1. film of HfMg on amorphous ZrO2: ML-r2SCAN (remark: a learned potential made the glass; this method failed a lab check) metal gate effective work function 3.57 eV
2. amorphous aluminum lanthanum silicon oxide (La/(Al+La+Si) = 0.36, Si/(Al+La+Si) = 0.22): ML-r2SCAN (remark: a learned potential made the glass) formation energy per atom (ΔEf) -3.34 eV/atom
3. Sc4C2SBr in R-3m, (11-20) surface: ML-r2SCAN+rVV10 surface energy 1.34 J m⁻²
4. Ca2 Nb1 O6 W1 in P2_1/c: ML-r2SCAN+U effective mass of a hole (m*h) 3.00 m0
5. K1 Li3 O4 Th1 in Pnma, samarium dopant on a thorium site: ML-r2SCAN with HSE06 band edges (remark: further charges may be stable; 4f levels left out) (-/0) acceptor level above the valence band 1.24 eV
6. TiPW in Pmm2: ML-r2SCAN bulk modulus K 229 GPa
7. amorphous Hf40Zr32La28 oxide: ML-r2SCAN with HSE06's shift (remark: a learned potential made the glass; this method failed a lab check) estimated Tauc band gap 5.30 eV
8. Pb(111) deposited on ThO2(111) (fluorite structure): ML-r2SCAN+rVV10 with HSE06 band edges Schottky barrier Φn 2.51 eV
9. Bi2 In4 P1 S1 in P2/m: ML-r2SCAN+rVV10 estimated band gap 0.00 eV
10. monoclinic HgCdO2(100) contacted by trigonal PtSe2(0001): ML-r2SCAN+rVV10 with HSE06 band edges (remark: this method failed a lab check) Schottky barrier Φn 0.50 eV
11. (10-14)-oriented Al2 Ga1 Ni3 surface in P-3m1: ML-RPBE WF 4.54 eV
12. Sr2Li2UTe6 in C2/m: ML-r2SCAN+rVV10 effective mass of a hole (m*h) 1.17 m0
13. (411)-oriented Cu1 Ti8 surface in I4/mmm: ML-r2SCAN surface energy 2.01 J m⁻²
14. Ba1 Pt1 Sr3 in Pmn2_1: ML-HSE06 estimated band gap 0.00 eV
15. Al0.5625Ga0.4375As0.8125P0.1875/In0.1875Al0.0625Ga0.75As0.8125P0.1875 heterojunction (substrate: GaAs(001)): ML-HSE06+SOC (remark: this method failed a lab check) hole barrier from Al0.5625Ga0.4375As0.8125P0.1875 into In0.1875Al0.0625Ga0.75As0.8125P0.1875 -0.32 eV
16. ZnGaPt14 in Fm-3m: ML-r2SCAN bulk resistivity at room temperature 22.3 μΩ·cm